Within ML-r²SCAN with HSE06 band edges, O_F in BaHfF6 (barium hexafluorohafnate) [Cmme] (remark: further charges may be stable) is found to have a (+1/0) thermodynamic transition level above the valence band edge of 2.29 eV.
Ge_As in BaLi4As2 [R-3m] was studied in ML-r²SCAN with HSE06 band edges (remark: further charges may be stable), where its (+1/0) thermodynamic transition level above the valence band edge equals 0.10 eV.
Within ML-HSE06, N on O's site in Ba2YSbO6 [Fm-3m] (remark: further charges may be stable) is found to have a (+1/0) thermodynamic transition level above the valence band edge of 1.31 eV.
V on Ta's site in Li8Ta2O9 [P-1] was studied in ML-HSE06 (remark: further charges may be stable), where its (+1/0) thermodynamic transition level above the valence band edge equals 1.12 eV.
Al_Sn in Sn3Ba2O8 [C2/m] was studied in ML-HSE06 (remark: further charges may be stable), where its (+1/0) thermodynamic transition level above the valence band edge equals 1.14 eV.
Within ML-DD-RSH-CAM, V_P in SiP (silicon phosphide) [P-62c] (remark: further charges may be stable) is found to have a (+1/0) thermodynamic transition level above the valence band edge of 0.30 eV.
I_S in HgCu2GeSeS3 [Cm] was studied in ML-HSE06 (remark: further charges may be stable), where its (+1/0) thermodynamic transition level above the valence band edge equals 0.92 eV.
Within ML-r²SCAN with HSE06 band edges, Ta_i in Ca2Ta2O7 (calcium pyrotantalate) [Imma] (remark: further charges may be stable) is found to have a (+1/0) thermodynamic transition level above the valence band edge of 4.24 eV.
Within ML-HSE06, interstitial H in NiPbO3 [R3c] (remark: further charges may be stable) is found to have a (+1/0) thermodynamic transition level above the valence band edge of 1.34 eV.
Within ML-HSE06, Zr_i in Zr7Sr2O16 [R-3] (remark: further charges may be stable) is found to have a (+1/0) thermodynamic transition level above the valence band edge of 4.73 eV.
Within ML-HSE06, Sr_Ag in InAgTeSe [Cc] (remark: further charges may be stable) is found to have a (+1/0) thermodynamic transition level above the valence band edge of 0.92 eV.
N_O in BeO (beryllium oxide) [P6_3mc] was studied in ML-HSE06 (remark: further charges may be stable), where its (+1/0) thermodynamic transition level above the valence band edge equals 1.29 eV.
I_Te in AgYTeSe [Cmm2] was studied in ML-r²SCAN+rVV10 with HSE06 band edges (remark: further charges may be stable), where its (+1/0) thermodynamic transition level above the valence band edge equals 1.48 eV.
Vac_S in V2NpLi3S6 [C2/m] was studied in ML-r²SCAN with HSE06 band edges (remark: further charges may be stable), where its (+1/0) thermodynamic transition level above the valence band edge equals 1.18 eV.
Within ML-HSE06, O_i in MoY2O6 [Pca2_1] (remark: further charges may be stable) is found to have a (+1/0) thermodynamic transition level above the valence band edge of 1.34 eV.
Within ML-HSE06, As_C in Al5C3N [P6_3mc] (remark: further charges may be stable) is found to have a (+1/0) thermodynamic transition level above the valence band edge of 1.68 eV.